Surrogate-model predictions

[surrogate r²SCAN+rVV10] film of K2PdCl6 (111) on NiCl2 (0001): work of separation = 0.22 J m⁻²
[surrogate r²SCAN+rVV10] film of Pd4S (001) on K (100): work of separation = 1.77 J m⁻²
[surrogate r²SCAN+rVV10] P63/mmc WS2(0001) on Pnma NdGaO3(110): work of separation = 0.44 J m⁻²
[surrogate r²SCAN+rVV10] film of NbC (100) on PaAs (100): work of separation = 1.72 J m⁻²